C13H13BrO3S(011) surface in P-1, from the bulk band edges | ML-r²SCAN | IP: 5.76 eV
Bi2O3–Ta2O5 glass (73 mol% Bi2O3, 27 mol% Ta2O5) | ML-r2SCAN with HSE06's shift (remark: a learned potential made the glass; this method failed a lab check) | predicted E_Tauc: 3.54 eV
FeInCrO4 in P4bm | ML-r2SCAN+U | valence-band hole effective mass: 6.6 m_0
NdGd2TlNi3O7 in Cm | ML-r2SCAN+U | average electron effective mass: 1.08 m_0
AuSn4(001)/BAs(110) junction | ML-r2SCAN+rVV10 (remark: this method failed a lab check) | ideal work of separation: 1.11 J/m2
SmNi2B2C in I4/mmm | ML-r²SCAN (remark: 4f levels left out) | predicted energy band gap: 0.00 eV
bilayer PdCl2 | ML-r2SCAN+rVV10 (remark: this method failed a lab check) | W_sep: 0.258 J/m2
RaNiO3 in P4mm | ML-r²SCAN | modulus of rigidity (G): 38.9 GPa
Ti10O9P in P4/m | ML-r²SCAN | enthalpy of formation: -2.55 eV per atom
1L α-In2Se3 (tetrahedral In down) on a Ga(010) electrode | ML-r2SCAN+rVV10 with HSE06 band edges (remark: this method failed a lab check) | Schottky barrier height for electrons: 0.32 eV
Mg2SnO4 in P42/ncm | ML-r²SCAN | static dielectric constant ε_0: 8.4
TiSi2(111) [Fddd]/Si3Ge(112) [diamond structure (110)] junction | ML-r2SCAN+rVV10 (remark: this method failed a lab check) | ideal work of separation: 2.02 J/m2
amorphous Si74N14C12 at 2.283 g/cm³ | ML-r2SCAN+rVV10 (remark: a learned potential made the glass) | Young's modulus: 127 GPa
Zr5Ge3 on a diamond(001) substrate | ML-r²SCAN | interface energy E_int: 3.64 J/m2
Mg4Ag2PdRhPb8 in I-4 | ML-r²SCAN | enthalpy of formation: -0.12 eV per atom
YAl12Ga2Re4 in P-6m2 | ML-r²SCAN | predicted energy band gap: 0.00 eV
Se81Ge16Sb3 glass | an ML model of a learned potential | mass density ρ_m: 4.09 g/cm^3
CsH(100) with a GaSe(0001) [P63/mmc] overlayer | ML-r2SCAN+rVV10 with HSE06 band edges | valence band discontinuity ΔE_v (positive if higher in GaSe): -1.14 eV
TbBi2O4Br in #123, substitutional iron impurity at the terbium site | ML-r2SCAN with HSE06 band edges (remark: further charges may be stable; 4f levels left out) | transition level ε(+1/0) measured from the VBM: 0.38 eV
SrCaTeSeO8 in Cmcm | ML-HSE06 | predicted energy band gap: 4.33 eV
In2O3–ZnO–WO3 glass (48.1 mol% In2O3, 35.6 mol% ZnO, 16.3 mol% WO3) | ML-r2SCAN+rVV10 (remark: a learned potential made the glass) | Young's modulus: 97 GPa
Na2Ti2O5 in Ima2 | ML-r²SCAN | bulk elastic modulus: 112 GPa
RuAl(110) on Si2N2O(110) (sinoite structure) | ML-r2SCAN+rVV10 with HSE06 band edges | Schottky barrier height for electrons: 4.14 eV
YMnFeO4 in P2/m | ML-r²SCAN | valence-band hole effective mass: 2.93 m_0